Machine-learning estimates, not calculations

| Formula | Symmetry | Case | Theory | Result |
|---|---|---|---|---|
| bixbyite In2O3 | Ia-3, #206 | Sn_In-Ag_In complex | ML-estimated HSE06 | Eb (positive means attraction) for neutral defects 1.94 eV |
| 4H-SiC | P63mc | Mg on Si's site next to interstitial Co | ML-predicted HSE06 | Eb (positive means attraction) for Mg_Si⁰ + Co_i²⁺ → (Mg_Si–Co_i)²⁺ 1.29 eV |
| GaN | - | Hf_Ga-Cd_Ga complex | surrogate HSE06 | Eb (positive means attraction) for EF at midgap 0.56 eV |
| monoclinic HfZrO4 | Pc, #7 | Se_O-Al_Zr complex, an ordered alloy | ML-HSE06 | Eb (positive means attraction) for neutral defects 1.9 eV |
| Ge | - | C_i-Si_Ge complex | surrogate HSE06 | Eb (positive means attraction) for neutral defects 0.52 eV |
| cassiterite (SnO2) | - | Zn_Sn-As_O complex | estimated HSE06 | Eb (positive means attraction) for As_O⁵⁺ + Zn_Sn⁰ → (As_O–Zn_Sn)⁵⁺ 4.43 eV |
| InGaZnO4 | P2/m | B on Ga's site next to Nb on Ga's site, an ordered alloy | ML-predicted HSE06 | Eb (positive means attraction) for EF at the CBM 0.31 eV |
| Si | - | Ni_i-Ni_i complex | ML-HSE06 | Eb (positive means attraction) for Ni_i⁰ + Ni_i⁰ → (Ni_i–Ni_i)⁰ 0.12 eV |
| monoclinic Ga2O3 | - | Li_Ga-As_O complex | ML-HSE06 | Eb (positive means attraction) for As_O⁰ + Li_Ga²⁻ → (As_O–Li_Ga)²⁻ 0.45 eV |
| monoclinic HfO2 | P21/c | Nb on Hf's site next to interstitial F | ML-estimated HSE06 | Eb (positive means attraction) for Nb_Hf⁺ + F_i⁰ → (Nb_Hf–F_i)⁺ -0.02 eV |
| monoclinic ZrO2 | P21/c, #14 | Nb_Zr-In_Zr complex | ML-estimated HSE06 | Eb (positive means attraction) for EF at midgap 0.31 eV |
| wurtzite ZnO | P63mc | In on Zn's site next to interstitial Cu | surrogate HSE06 | Eb (positive means attraction) for In_Zn⁺ + Cu_i²⁺ → (In_Zn–Cu_i)³⁺ -1.1 eV |
| cubic C | Fd-3m, #227 | Fe_i-Be_C complex | ML-estimated HSE06 | Eb (positive means attraction) for Be_C⁻ + Fe_i⁺ → (Be_C–Fe_i)⁰ 4.21 eV |
| rutile TiO2 | - | Ta_Ti-B_Ti complex | ML-HSE06 | Eb (positive means attraction) for B_Ti⁻ + Ta_Ti⁰ → (B_Ti–Ta_Ti)⁻ 0.17 eV |
| c-BN | - | Mn_i-V_B complex | ML-HSE06 | Eb (positive means attraction) for V_B⁻ + Mn_i⁺ → (V_B–Mn_i)⁰ 6.27 eV |
| AlN | - | vanadium interstitial neighboring a Mn-for-Al substitution | estimated HSE06 | Eb (positive means attraction) for Mn_Al⁻ + vanadium_i²⁺ → (Mn_Al–vanadium_i)⁺ 1.99 eV |
| romarchite (SnO) | - | Ga_Sn-B_Sn complex | ML-HSE06 | Eb (positive means attraction) for EF at the CBM -0.04 eV |
| alpha-quartz SiO2 | P3221 | Al on Si's site next to interstitial H | estimated HSE06 | Eb (positive means attraction) for Al_Si⁻ + H_i⁻ → (Al_Si–H_i)²⁻ -0.9 eV |
| zinc-blende SiGe | F-43m | Ga on Ge's site next to La on Si's site, an ordered alloy | estimated HSE06 | Eb (positive means attraction) for EF at the CBM -0.34 eV |
| alpha-Al2O3 | R-3c | P on Al's site next to a vacancy of O | ML-predicted HSE06 | Eb (positive means attraction) for P_Al⁻ + V_O⁰ → (P_Al–V_O)⁻ 1.98 eV |
| sinoite (Si2N2O) | - | Cr_i-F_O complex | ML-predicted HSE06 | Eb (positive means attraction) for F_O⁺ + Cr_i²⁺ → (F_O–Cr_i)³⁺ -1.54 eV |
| 2H-WSe2 | P63/mmc | Hf on W's site next to interstitial F | ML-estimated HSE06 | Eb (positive means attraction) for EF at the CBM -0.52 eV |
| zinc-blende ZnS | - | Ti_Zn-Si_Zn complex | ML-estimated HSE06 | Eb (positive means attraction) for Si_Zn⁰ + Ti_Zn⁰ → (Si_Zn–Ti_Zn)⁰ 0.36 eV |
| InP | - | B_In-As_In complex | ML-predicted HSE06 | Eb (positive means attraction) for As_In²⁺ + B_In⁰ → (As_In–B_In)²⁺ 0.03 eV |